formula  space group  method  refractive index n (λ = 589 nm)
KNaTlGaF6  P42/mmc  ML-r2SCAN shifted to the HSE06 gap  1.60